Estimates from a network trained on simulations for real and hypothetical materials.

Pd3PtMg3 (space group R-3) | ML-r²SCAN | mean interband ε2 from 800 to 2500 nm: 38.2
Ni2Bi3Pd3Au10 (space group P-3m1, #164) | ML-r²SCAN | mean interband ε2 from 800 to 2500 nm: 52.1
Mg7Pd2Al2 (space group Immm, #71) | ML-r²SCAN | mean interband ε2 from 800 to 2500 nm: 41.4
ScAuB (space group Pnma, #62) | ML-r²SCAN | mean interband ε2 from 800 to 2500 nm: 23.8
Y6AsP2S3 (space group C2/m, #12) | ML-r²SCAN+rVV10 | mean interband ε2 from 800 to 2500 nm: 3.2
RhPtSn (space group P6_3/mmc, #194) | ML-r²SCAN | mean interband ε2 from 800 to 2500 nm: 30.5
SnAgAuZn2 (space group Imm2, #44) | ML-r²SCAN | mean interband ε2 from 800 to 2500 nm: 45.4
CsAg2GaGe (space group Imm2) | ML-r²SCAN | mean interband ε2 from 800 to 2500 nm: 13.2
La2MgAg (space group P4/mmm, #123) | ML-r²SCAN | mean interband ε2 from 800 to 2500 nm: 33.3
ZnGaBi (space group F-43m, #216) | ML-r²SCAN | mean interband ε2 from 800 to 2500 nm: 93.1
Sr3Pd2Zn4 (space group C2/m, #12) | ML-r²SCAN | mean interband ε2 from 800 to 2500 nm: 29.1
ScMgCu4 (space group F-43m) | ML-r²SCAN | mean interband ε2 from 800 to 2500 nm: 44.7
SrAg2SnGe (space group Imm2, #44) | ML-r²SCAN | mean interband ε2 from 800 to 2500 nm: 13.5
ThPt3Be2 (space group P6/mmm, #191) | ML-r²SCAN | mean interband ε2 from 800 to 2500 nm: 30.2
Pu5Cs3 (space group I4/mcm, #140) | ML-r²SCAN | mean interband ε2 from 800 to 2500 nm: 29.1
Sr2InPt4Sn3 (space group P-4m2, #115) | ML-r²SCAN | mean interband ε2 from 800 to 2500 nm: 36.4
La3Ge2P3Pt5O2 (space group I-42m, #121) | ML-r²SCAN+rVV10 | mean interband ε2 from 800 to 2500 nm: 14.3
HfZrRu2Cu2Mo2 (space group P-4m2) | ML-r²SCAN | mean interband ε2 from 800 to 2500 nm: 50.3
Ca3Er12Hf3Mn2Sb10 (space group I4/mmm, #139) | ML-r²SCAN+rVV10 | mean interband ε2 from 800 to 2500 nm: 19.5
La3Ni2Au2 (space group C2/m, #12) | ML-r²SCAN | mean interband ε2 from 800 to 2500 nm: 40.1
CaZn3Ga (space group P2_1/m, #11) | ML-r²SCAN | mean interband ε2 from 800 to 2500 nm: 42.3
Mo6CoRu (space group R-3m, #166) | ML-r²SCAN | mean interband ε2 from 800 to 2500 nm: 71.9
Ce2CrRu5B2 (space group P4/mbm, #127) | ML-r²SCAN | mean interband ε2 from 800 to 2500 nm: 42.2
Sc2CoCuGa4 (space group Amm2, #38) | ML-r²SCAN | mean interband ε2 from 800 to 2500 nm: 30.2
Zr3InN (space group R-3c) | ML-r²SCAN | mean interband ε2 from 800 to 2500 nm: 32.1
Sr2CoAgZn4 (space group Amm2, #38) | ML-r²SCAN | mean interband ε2 from 800 to 2500 nm: 38.6
SrLa2YMn4O12 (space group F-43m, #216) | ML-r²SCAN+U | mean interband ε2 from 800 to 2500 nm: 3.5
Lu3AlC (space group Pm-3m, #221) | ML-r²SCAN | mean interband ε2 from 800 to 2500 nm: 17.1
CaIrAl2 (space group Immm) | ML-r²SCAN | mean interband ε2 from 800 to 2500 nm: 28.1
Sc2HfN (space group C222_1, #20) | ML-r²SCAN | mean interband ε2 from 800 to 2500 nm: 25.4
La15Ta5Al3Ag2 (space group Pnma, #62) | ML-r²SCAN | mean interband ε2 from 800 to 2500 nm: 54.7
Ca2Zr4AgAl3 (space group P-4m2, #115) | ML-r²SCAN | mean interband ε2 from 800 to 2500 nm: 35.5